Machine-learning estimates (not first-principles results):

NaCaCl3 [Pm-3m] / ML-r2SCAN+rVV10 / effective mass of electrons 0.45 m_0
Cs2PbBrCl3 [I4mm] / ML-r2SCAN+rVV10 / effective mass of electrons 0.42 m_0
Rb6Mn4ZnCdCl18 [R3m] / ML-r2SCAN+U+rVV10 / effective mass of electrons 0.56 m_0
MnInB<sub>2</sub>Cl<sub>8</sub> [P-3m1] / ML-r2SCAN+U / effective mass of electrons 3.7 m_0